Machine-learning estimates, not calculations

When a B2 TiRe(111)/hexagonal LaGa2(0001) stack is calculated with ML-estimated r²SCAN+rVV10, the W_sep is 4.77 J/m^2. When a CsCl-type NdZn(110)/orthorhombic YSi(001) stack is calculated with ML-estimated r²SCAN+rVV10, the W_sep is 1.93 J/m^2. We ran ML-estimated r²SCAN+rVV10 on a hexagonal NiAs(10-10)/monoclinic ZrS3(001) stack (remark: this method failed a lab check: work of separation) and found that its W_sep is 0.3 J/m^2. We ran ML-estimated r²SCAN+rVV10 on a C15 HfMo2(100)/hexagonal NbSi2(10-11) stack and found that its W_sep is 5.18 J/m^2. We ran ML-estimated r²SCAN+rVV10 on a tetragonal InGaSb2(001) [zincblende (100)]/orthorhombic RuAs2(101) stack and found that its W_sep is 1.64 J/m^2. We ran ML-estimated r²SCAN+rVV10 on Fm-3m HgPo(100) on P2/c ScTaO4(010) (remark: this method failed a lab check: work of separation) and found that its W_sep is 0.44 J/m^2. When P6/mmm MgB2(10-11) on P63/mmc Mg(0001) is calculated with ML-estimated r²SCAN+rVV10, the W_sep is 1.61 J/m^2. When an orthorhombic RuB2(001)/tetragonal Sr4P2O(001) stack is calculated with ML-estimated r²SCAN+rVV10 (remark: this method failed a lab check: work of separation), the W_sep is 2.41 J/m^2. We ran ML-estimated r²SCAN+rVV10 on the Co(0001)/Ca-terminated orthorhombic perovskite-structured CaZrO3(010) interface (remark: this method failed a lab check: a work of adhesion's change between two substrates) and found that its W_sep is 1.16 J/m^2. We ran ML-estimated r²SCAN+rVV10 on Pnma Ir2Si(100) on P4/nmm ThOS(001) (remark: this method failed a lab check: work of separation) and found that its W_sep is 1.93 J/m^2. We ran ML-estimated r²SCAN+rVV10 on a trigonal PtS2(0001)/hexagonal GaN(0001)A stack and found that its W_sep is 1.55 J/m^2. When a monoclinic Nb2Se(001)/cubic Ge(111) stack is calculated with ML-estimated r²SCAN+rVV10 (remark: this method failed a lab check: work of separation), the W_sep is 1.18 J/m^2. When a tetragonal CuInSe2(103)/rocksaline MgMoN2(10-10) stack is calculated with ML-estimated r²SCAN+rVV10, the W_sep is 1.48 J/m^2. When the CuZn(110)/bixbyite-structured Y2O3(110) interface is calculated with ML-estimated r²SCAN+rVV10 (remark: this method failed a lab check: a work of adhesion's change between two substrates), the W_sep is 1.07 J/m^2. When an orthorhombic SrBi2Ta2O9(100)/cubic SnF3(100) stack is calculated with ML-estimated r²SCAN+rVV10, the W_sep is 0.81 J/m^2. We ran ML-estimated r²SCAN+rVV10 on a tetragonal FePd(001)/cubic LuS(100) stack and found that its W_sep is 2.62 J/m^2. When a cubic TmAu(100)/L10 NbIr(110) stack is calculated with ML-estimated r²SCAN+rVV10, the W_sep is 3.61 J/m^2. We ran ML-estimated r²SCAN+rVV10 on Fm-3m SrTe(100) on P63/mmc BaNiO3(11-20) and found that its W_sep is 0.88 J/m^2. When the Ni(111)/rock salt-structured LiF(110) interface is calculated with ML-estimated r²SCAN+rVV10 (remark: this method failed a lab check: a work of adhesion's change between two substrates), the W_sep is 0.65 J/m^2. When Cmcm Zr3AlN(021) on Immm Na2PtO2(011) is calculated with ML-estimated r²SCAN+rVV10 (remark: this method failed a lab check: work of separation), the W_sep is 0.98 J/m^2. We ran ML-estimated r²SCAN+rVV10 on P-62m SrAs(10-10) on P-3m1 BaMg2Sb2(0001) and found that its W_sep is 0.9 J/m^2. We ran ML-estimated r²SCAN+rVV10 on a bcc Ta(110)/tetragonal CdGeAs2(110) stack (remark: this method failed a lab check: work of separation) and found that its W_sep is 2.98 J/m^2. When a tetragonal TiSb2(110)/cubic Si(110) stack is calculated with ML-estimated r²SCAN+rVV10 (remark: this method failed a lab check: work of separation), the W_sep is 1.98 J/m^2. We ran ML-estimated r²SCAN+rVV10 on an anti-ThCr2Si2-type La2BiO2(103)/cubic NbC(100) stack and found that its W_sep is 1.21 J/m^2.